These calculated values have been blurred a little, so none is exact

ZnO, Sn diffusing interstitially, q = +4 by approximate r²SCAN (remark: r2SCAN's barrier changed by +0.32 eV from the smaller supercell to the larger, so it may not be converged in the cell's size; In r2SCAN another form that isn't compact lies up to 0.3 eV below the one that the barrier counts from) → migration barrier (within the (0 0 1) plane) 1.52 eV
2H-WSe₂, (Re_W + V_W) complex by approximate HSE → transition level above valence band (-1/-2) 1.36 eV
4H-SiC, complex of Si-site Ge and Si-site vanadium by approximate HSE → transition level above valence band (0/-1) 2.04 eV
h-BN (P6₃/mmc, no. 194), (B_N + V_N) complex by approximate HSE (remark: B_N–v_N(-1) has rearranged away from the named sites) → binding energy (positive if they attract) (B_N(-1) + v_N(0) → B_N–v_N(-1)) 1.61 eV
baddeleyite-type HfO₂, (Sc_Hf + Fᵢ) complex by approximate HSE (remark: Sc_Hf–F_i can rearrange into a lower defect; F_i can rearrange into a lower defect) → binding energy (positive if they attract) (Fermi level at the conduction band's bottom) 0.13 eV
GaN, (As_N + Fᵢ) complex by approximate HSE (remark: the host may rearrange around As_N–F_i(+1); As_N–F_i can rearrange into a lower defect; the host may rearrange around As_N–F_i(+3)) → transition level below conduction band (+3/+1) 2.58 eV
baddeleyite (ZrO₂), (C_O + Ca_Zr) complex by approximate HSE → binding energy (positive if they attract) (C_O(+1) + Ca_Zr(-2) → C_O–Ca_Zr(-1)) 0.6 eV
cubic Sc₂O₃, (F_O + Zr_Sc) complex by approximate HSE → transition level above valence band (0/-1) 5.83 eV
TiO₂ (I4₁/amd, no. 141), Pt diffusing interstitially, anatase, q = +2 by approximate r²SCAN → migration barrier (in all three dimensions) 1.09 eV
BAs (F-43m, no. 216), F diffusing interstitially, zinc-blende, q = +1 by approximate r²SCAN (remark: At the lowest form or the saddle a carrier is only weakly bound, and spreads over much of the supercell; The program warned of excitonic_instability at the lowest form or on the highest hop, so an electronic state may not be the lowest) → migration barrier (in all three dimensions) 1.71 eV
Si, (Sb_Si + V_Si) complex by approximate HSE → binding energy (positive if they attract) (Fermi level at the valence band's top) 1.32 eV
α-quartz SiO₂ (P3₂21, no. 154), (As_Si + V_Si) complex by approximate HSE (remark: As_Si–v_Si(+1) may not be converged) → transition level above valence band (+1/0) 2.63 eV
Si₂N₂O (Cmc2₁, no. 36), (N_O + Hᵢ) complex by approximate HSE → binding energy (positive if they attract) (N_O(-1) + H_i(-1) → N_O–H_i(-2)) -0.45 eV
HfZrO4 (Pc), W on Hf's site next to a vacancy of Zr, an ordered alloy by approximate HSE (remark: v_Zr can rearrange into a lower defect; a level of W_Hf–v_Zr may be missing) → binding energy (positive if they attract) (W_Hf(+2) + v_Zr(-2) → W_Hf–v_Zr(0)) 1.48 eV
TiN, diffusion of Ti-site Mo via Ti vacancies by approximate r²SCAN (remark: The test that the top is a first-order saddle didn't settle) → migration barrier (in all three dimensions) 4.54 eV
SnO (P4/nmm, no. 129), Co diffusing interstitially, tetragonal, q = +1, unpaired electrons: 2 by approximate r²SCAN → migration barrier (within the (0 0 1) plane) 0.62 eV
GaAs, (Si_Ga + V_As) complex by approximate HSE (remark: Si_Ga–v_As can rearrange into a lower defect; v_As can rearrange into a lower defect) → binding energy (positive if they attract) (Fermi level at the valence band's top) -0.32 eV
α-Al₂O₃, (La_Al + Ti_Al) complex by approximate HSE → binding energy (positive if they attract) (La_Al(0) + Ti_Al(-1) + e⁻ → La_Al–Ti_Al(-2)) 0.19 eV
tetragonal SrTiO₃, (Na_Sr + Sc_Ti) complex by approximate HSE (remark: sensitive to the host's soft mode; the perfect host can distort, which the reference lacks) → binding energy (positive if they attract) (Na_Sr(-1) + Sc_Ti(-1) → Na_Sr–Sc_Ti(-2)) 0.4 eV
rhombohedral LaAlO₃ (R-3c, no. 167), (N_O + N_O) complex by approximate HSE → transition level below conduction band (0/-2) 2.8 eV
β-Ga₂O₃ (C2/m, no. 12), (Al_Ga + N_O) complex by approximate HSE (remark: Al_Ga–N_O(+5) may not be converged; Al_Ga–N_O(+4) has rearranged away from the named sites; the host may rearrange around Al_Ga–N_O(+4); the host may rearrange around Al_Ga–N_O(+5)) → transition level above valence band (+5/+4) 0.18 eV
zinc-blende InP (F-43m), Be on In's site next to C on P's site by approximate HSE → transition level above valence band (-1/-2) 0.62 eV
MgO (Fm-3m), Ti on Mg's site next to a vacancy of O by approximate HSE → binding energy (positive if they attract) (Ti_Mg(0) + v_O(0) → Ti_Mg–v_O(0)) 0.31 eV
rutile GeO₂, (Sb_Ge + V_Ge) complex by approximate HSE (remark: the host may rearrange around Sb_Ge–v_Ge(+1); the host may rearrange around Sb_Ge–v_Ge(0)) → transition level above valence band (+1/0) 1.3 eV
AlAs, In diffusing interstitially, q = +1 by approximate r²SCAN → migration barrier (in all three dimensions) 1.29 eV
HfSiO₄ (I4₁/amd, no. 141), (V_O + V_O) complex by approximate HSE → transition level below conduction band (+2/+1) 4.22 eV
CdTe, (Cl_Te + V_Te) complex by approximate HSE (remark: the host may rearrange around Cl_Te–v_Te(+1)) → binding energy (positive if they attract) (Cl_Te(+1) + v_Te(0) → Cl_Te–v_Te(+1)) 0.33 eV
ZrSiO₄ (I4₁/amd, no. 141), P diffusing interstitially, zircon-type, q = +5 by approximate r²SCAN (remark: r2SCAN's barrier changed by -0.30 eV from the smaller supercell to the larger, so it may not be converged in the cell's size; In r2SCAN a form with the displaced host atom further from the guest, or the host further rearranged, lies up to 0.6 eV below the lowest compact form) → migration barrier (along [0 0 1]) 1.25 eV
InGaZnO₄ (P2/m, no. 10), (N_O + Fᵢ) complex, ordered alloy by approximate HSE (remark: N_O–F_i(0) can rearrange into a lower defect; the host may rearrange around N_O–F_i(0); N_O–F_i can rearrange into a lower defect) → transition level above valence band (0/-1) 3.09 eV
YF3 (Pnma), O migration by the interstitial mechanism, orthorhombic, charge -2 by approximate HSE → migration barrier (within the (1 0 0) plane) 0.6 eV
ZnS (F-43m, no. 216), H diffusing interstitially, zinc-blende, q = -1 by approximate r²SCAN → migration barrier (in all three dimensions) 1.04 eV
GaSb, (Be_Ga + V_Ga) complex by approximate HSE (remark: Be_Ga–v_Ga(-1) may not be converged) → transition level below conduction band (-1/-2) 0.63 eV